Estimates for ideal, clean interfaces

{"formula": "Co₂FeAl(110)/Ti₃AlN(100) junction", "xc": "ML-r2SCAN+rVV10", "work of separation per unit area [J/m2]": 3.71}
{"formula": "Pna21 BiInO3(100) on Fm-3m RbF(100)", "xc": "ML-r2SCAN+rVV10", "work of separation per unit area [J/m2]": 0.44}
{"formula": "PdGa(110)/Mo₃Te₄(101̄1) junction", "xc": "ML-r2SCAN+rVV10", "work of separation per unit area [J/m2]": 1.5}
{"formula": "P-62m TaN(11-20) on I41/amd Sn(110)", "xc": "ML-r2SCAN+rVV10", "work of separation per unit area [J/m2]": 1.18}
{"formula": "cobalt aluminide (110)/iridium(100) junction", "xc": "ML-r2SCAN+rVV10", "work of separation per unit area [J/m2]": 5.51}
{"formula": "aluminum(111)/V-terminated cubic perovskite-type SrVO₃(001) stack", "xc": "ML-r2SCAN+rVV10", "remark": "this method has passed no lab check, and failed one on pairs that react", "interface separation energy [J/m2]": 1.5}
{"formula": "cobalt monogermanide (110)/ruthenium diantimonide (010) junction", "xc": "ML-r2SCAN+rVV10", "remark": "this method failed a lab check: work of separation", "work of separation per unit area [J/m2]": 2.51}
{"formula": "calcium peroxide (001)/tribarium silicate (001) junction", "xc": "ML-r2SCAN+rVV10", "work of separation per unit area [J/m2]": 0.69}
{"formula": "Pnma NaMgF3(001) on Cmcm Gd3NbO7(100)", "xc": "ML-r2SCAN+rVV10", "work of separation per unit area [J/m2]": 1.48}
{"formula": "tin(101)/hafnium(0001) junction", "xc": "ML-r2SCAN+rVV10", "work of separation per unit area [J/m2]": 2.98}
{"formula": "niobium(100)/niobium arsenide (103) junction", "xc": "ML-r2SCAN+rVV10", "work of separation per unit area [J/m2]": 3.61}
{"formula": "cobalt disilicide (110)/lead(II) oxide (100) junction", "xc": "ML-r2SCAN+rVV10", "remark": "this method failed a lab check: work of separation", "work of separation per unit area [J/m2]": 0.54}
{"formula": "titanium dioxide (100) (P4₂/mnm)/ZnO₂H₂(010) junction", "xc": "ML-r2SCAN+rVV10", "work of separation per unit area [J/m2]": 1.23}
{"formula": "zirconium digermanide (010)/scandium antimonide (100) junction", "xc": "ML-r2SCAN+rVV10", "work of separation per unit area [J/m2]": 1.52}
{"formula": "Fm-3m Ca(100) on R-3m NaErS2(10-14)", "xc": "ML-r2SCAN+rVV10", "remark": "this method failed a lab check: work of separation", "work of separation per unit area [J/m2]": 1.24}
{"formula": "Cmce Ga(111) on R-3m Ca2AsI(0001)", "xc": "ML-r2SCAN+rVV10", "remark": "this method failed a lab check: work of separation", "work of separation per unit area [J/m2]": 0.29}
{"formula": "titanium nitride (001)/α-MoB-type molybdenum monoboride (110) stack", "xc": "ML-r2SCAN+rVV10", "remark": "this method has passed no lab check, and failed one on pairs that react", "interface separation energy [J/m2]": 1.9}
{"formula": "Yb₃Si₅(101̄1)/scandium monosilicide (010) junction", "xc": "ML-r2SCAN+rVV10", "work of separation per unit area [J/m2]": 1.63}
{"formula": "Ru₅Si₃(110)/lanthanum indate (100) junction", "xc": "ML-r2SCAN+rVV10", "remark": "this method failed a lab check: work of separation", "work of separation per unit area [J/m2]": 2.24}
{"formula": "mercuric fluoride (100)/copper vanadium selenide (100) junction", "xc": "ML-r2SCAN+rVV10", "work of separation per unit area [J/m2]": 0.8}
{"formula": "hafnium triselenide (101̄)/silver iodide (110) junction", "xc": "ML-r2SCAN+rVV10", "work of separation per unit area [J/m2]": 0.21}
{"formula": "P42/mnm TaO2(110) on Fd-3m HfMo2(110)", "xc": "ML-r2SCAN+rVV10", "work of separation per unit area [J/m2]": 3.18}
{"formula": "molybdenum(110)/NaHoS₂(101̄4) junction", "xc": "ML-r2SCAN+rVV10", "remark": "this method failed a lab check: work of separation", "work of separation per unit area [J/m2]": 1.64}
{"formula": "strontium stannate (001)/yttrium platinum antimonide (110) junction", "xc": "ML-r2SCAN+rVV10", "work of separation per unit area [J/m2]": 2.01}